# Output of a DFT surrogate for materials that may not exist (not first-principles results)

## Fm-3m Al(110) on Pbam PbZrO3(100)
ML-r²SCAN+rVV10 with HSE06 band edges results
remark: this method failed a lab check
φ_Bp: 2.06 eV

## RhCoSe3 (Pna21)
ML-r2SCAN results
lowest plasmon energy: 21.7 eV